ML-r²SCAN+rVV10 with HSE06 band edges gives Pb(111)/fluorite-structured CaF2(110) a φBn of 4.30 eV. ML-DFT-HSE06 predicts that a silicon substitutional on gallium in Lu3Ga5O12 garnet (remark: further charges may be stable) has a (0/1+) level relative to the valence band maximum of 5.32 eV. ML-r²SCAN+rVV10 with HSE06 band edges gives single-layer WSSe (S side down) in contact with Ti2CCl2 (remark: this method failed a lab check) a φBn of 0.72 eV. ML-DFT-r2SCAN gives a dilute Fe solute in Th in P6/mmm a solution energy relative to the elemental solute of 0.81 eV. ML-DFT-r2SCAN predicts that Gd2Zr2O7 in Pmm2 (calculated at 300 K) has a lattice thermal conductivity without isotope scattering of 1.96 W/m·K. ML-RPBE gives Cr2RhFe2 (102) in Pc an E_ads of CO (RPBE) of -1.74 eV. ML-DFT-PBEsol predicts that Hf2Ga (0001) in P63/mmc has a work function Φ of 3.58 eV. ML-DFT-r2SCAN predicts that Mg2CoSn2 in C2/m has an estimated energy gap of 0.00 eV. ML-r²SCAN with hybrid band edges predicts that amorphous La0.8Hf0.2O1.6 on InGaAs2 (remark: a learned potential made the glass; this method failed a lab check) has a conduction-band offset (insulator minus the semiconductor) of 2.83 eV. ML-DFT-r2SCAN gives CdGa4As3PSe in R3m (remark: without LO-TO splitting) a highest optical phonon frequency at Γ of 328 cm^-1. ML-r²SCAN+U+rVV10 and HSE06 gives As2Te2O7F2 in P-1 a total (electronic + ionic) dielectric constant of 11.8. ML-DFT-HSE06 gives CuBS2 in I-42d a total (electronic + ionic) dielectric constant of 8.1. ML-r²SCAN+U predicts that Mg2V4B10F in C2/m has a free-carrier plasma frequency of 2.47 eV. ML-DFT-r2SCAN predicts that ZrNb3Sr2C2 in P3m1 has a compression modulus of 78 GPa. ML-DFT-r2SCAN predicts that Ba8RhPdAu2 (110) in C2/m has a work function Φ of 2.29 eV. ML-r²SCAN+rVV10 with HSE06 band edges predicts that a SrSn(010)/BiNbO4(010) stack (remark: this method failed a lab check) has a φBn of 0.59 eV. ML-r²SCAN+rVV10 gives single-layer PdSe2 in contact with Zr(10-10) a work of separation without relaxation of 6.31 J/m². ML-r²SCAN+U gives MgZn2Mn3O8 in P1 a CBM effective mass of 1.77 m_e. ML-r²SCAN+rVV10 with HSE06 band edges predicts that a fluorine substitutional on selenium in SnSe3 in P-421m (remark: further charges may be stable) has a (0/1+) level relative to the valence band maximum of 0.59 eV. ML-HSE06 with spin–orbit coupling gives the GaAsSb (43.75% Sb)/GaAs heterojunction, coherently strained to (001)-oriented AlP0.625Sb0.375 (remark: this method failed a lab check) a valence-band offset (first layer minus the second layer) of 0.43 eV. ML-DFT-r2SCAN gives BiGaCr2S6 (001) in P21/m an adsorption energy E_ads of Cl at the r2SCAN level of -0.12 eV. ML-HSE06 with spin–orbit coupling gives the GaAsP (50% P)/GaAs heterojunction, coherently strained to (110)-oriented ZnSe (remark: this method failed a lab check) a conduction-band offset (second layer minus the first layer) of -0.17 eV. ML-HSE06 with spin–orbit coupling predicts that the InGaAs (68.75% In)/Hg0.5625Zn0.4375S0.8125Te0.1875 heterojunction, coherently strained to (001)-oriented InP (remark: this method failed a lab check) has a valence-band offset (first layer minus the second layer) of 0.50 eV. ML-DFT-r2SCAN gives La2W3O12 (111) in P-1 an E_vac − E_VBM of 7.57 eV. ML-DFT-r2SCAN predicts that the (21-31) surface of Ca3SO6 in R-3 has an E_vac − E_VBM of 4.61 eV. ML-DFT-r2SCAN predicts that Cl solute in Au at 600 K has a GB segregation free energy of -0.53 eV. ML-r²SCAN+rVV10 gives amorphous Ge–Se–S (19 at.% Ge, 38 at.% Se and 43 at.% S) (remark: a learned potential made the glass) an E of 11.8 GPa. ML-DFT-r2SCAN gives Ta3VSnGe3O14 in P21/m a CBM effective mass of 4.8 m_e. ML-DFT-r2SCAN predicts that a neutral missing cobalt atom in Al2V6Cr8CoMo10 in P4mm (under cobalt-rich conditions) has an E_f of 1.92 eV. ML-DFT-HSE06 gives ordered CsZn0.5Hg0.5As in Cmm2 an estimated energy gap of 0.72 eV. ML-DFT-r2SCAN gives ZnSiTeO6 in P42nm (temperature: 300) an isotopically pure average lattice thermal conductivity at 300 K (r2SCAN, BTE) of 16.3 W/m·K. ML-DFT-r2SCAN predicts that CaTiTeO6 in Pna21 has a CBM effective mass of 1.34 m_e.